NaAgSn2Br6 (space group R3), (0001) surface | ML-r²SCAN+rVV10 | specific surface energy 0.16 J/m^2
glassy Hf0.74Mg0.15Al0.11O1.79 | ML-r²SCAN+rVV10 (remark: a learned potential made the glass) | density 8.32 g cm⁻³